| Crystal | Symmetry | Method | Interband contribution to ε_2 at 2 eV |
|---|---|---|---|
| Zn₂Mg₄Ba | P4₂/mnm | ML-DFT (r2SCAN) | 16.8 |